* In6CSe3S2 (C2/m): ML-r²SCAN stiffness coefficient c33 102 GPa
* BaLa2Au2 (I4/mmm): ML-r²SCAN stiffness coefficient c33 59 GPa